Rough figures, taken from calculations and perturbed at random.

Approximate HSE06 with spin–orbit coupling puts the valence band lineup (AlP0.1875Sb0.8125 measured from InAs) for the AlP1−xSbx (x = 0.8125)–InAs heterointerface, (001) orientation, at the in-plane lattice constant of InAs at about -0.03 eV.
Evaluating the segregation energy E_seg from the GaSb interior for Cd in place of Ga at the interface of InAs on GaSb(001) (1.33×10¹⁴ per cm²) with approximate r2SCAN gives -0.04 eV.
We consider Cmcm TaB(010) on I23 Bi12GeO20(100) (remark: this method failed a lab check: a barrier's change between two metals on one substrate), for which the approximate r²SCAN+rVV10 with HSE06 band edges Schottky barrier height for holes is 2.4 eV.
The approximate HSE06 value of the Eb (positive if bound) for neutral pair from neutral constituents for Be on Ga's site next to In on Ga's site in beta-Ga2O3 (C2/m) is about 0.49 eV.
